Sn2AgCs2Br7 in I4/mmm
functional: ML-r2SCAN+rVV10
cohesive energy with SOC: 2.83 eV atom⁻¹

AlFeCrNb in F-43m
functional: ML-r2SCAN
cohesive energy with SOC: 4.68 eV atom⁻¹

Rh3Ru3Nb4Mg2 in Pmmn
functional: ML-r2SCAN
cohesive energy with SOC: 5.70 eV atom⁻¹

BiLiSrSe3 in P2_1/m
functional: ML-r2SCAN+rVV10
cohesive energy with SOC: 3.48 eV atom⁻¹

In3PtLa8 in P6_3mc
functional: ML-r2SCAN
cohesive energy with SOC: 4.17 eV atom⁻¹

Ir2In2W3Hf in P3m1
functional: ML-r2SCAN
cohesive energy with SOC: 5.90 eV atom⁻¹

Rb2HfBiH7Ir2 in F-43m
functional: ML-r2SCAN
cohesive energy with SOC: 3.18 eV atom⁻¹

IrAs2 in P2_1/c
functional: ML-r2SCAN
cohesive energy with SOC: 4.60 eV atom⁻¹

Rh3La8 in R-3
functional: ML-r2SCAN
cohesive energy with SOC: 4.75 eV atom⁻¹

RhAuHf6 in Pm-3
functional: ML-r2SCAN
cohesive energy with SOC: 6.03 eV atom⁻¹

FePt8Al2 in C2/m
functional: ML-r2SCAN
cohesive energy with SOC: 5.35 eV atom⁻¹

Sn2AuLa in P2_1/m
functional: ML-r2SCAN
cohesive energy with SOC: 4.11 eV atom⁻¹

Bi2MgCuBa in I-4m2
functional: ML-r2SCAN+rVV10
cohesive energy with SOC: 2.96 eV atom⁻¹

AuAsRb in Cm
functional: ML-r2SCAN+rVV10
cohesive energy with SOC: 3.05 eV atom⁻¹

Ta2NiSb4Te15Pd2 in Cmcm
functional: ML-r2SCAN+rVV10
cohesive energy with SOC: 3.32 eV atom⁻¹

GaPa4Te4Cr4 in F-43m
functional: ML-r2SCAN
cohesive energy with SOC: 4.27 eV atom⁻¹

SnAu2BaSeS3 in P1
functional: ML-r2SCAN+rVV10
cohesive energy with SOC: 3.96 eV atom⁻¹

Ga3Fe6Co12Sn3Ge4 in Amm2
functional: ML-r2SCAN
cohesive energy with SOC: 4.19 eV atom⁻¹

HgPt3Rh2 in C2/c
functional: ML-r2SCAN
cohesive energy with SOC: 4.40 eV atom⁻¹

Pd6Ag4Cu5Zn5 in Pmmn
functional: ML-r2SCAN
cohesive energy with SOC: 3.39 eV atom⁻¹

ScCaRh2 in I4/mmm
functional: ML-r2SCAN
cohesive energy with SOC: 4.87 eV atom⁻¹

Zn2GaAuSb in P4/mmm
functional: ML-r2SCAN
cohesive energy with SOC: 2.35 eV atom⁻¹

Ti3Mn4Al in P4/mmm
functional: ML-r2SCAN
cohesive energy with SOC: 4.04 eV atom⁻¹

Al2FeRhTi2 in P-6m2
functional: ML-r2SCAN
cohesive energy with SOC: 4.92 eV atom⁻¹